Machine-learning estimates, not calculations

monoclinic ZrO2, S in place of one O atom next to a Na atom at an interstitial site; ML-HSE06 (remark: shallow levels aren't counted); energy of the +1/0 transition below the conduction band bottom: 0.24 eV
silicon, Ag_Si substitutional defect directly beside the N interstitial; ML-HSE06 (remark: shallow levels aren't counted); depth of the +1/0 level below the CBM: 0.93 eV